| Compound | Space group | Method | Estimated energy band gap [eV] |
|---|---|---|---|
| C4SrTi4Y3 | No. 156 | ML-DFT-r2SCAN | 0.0 |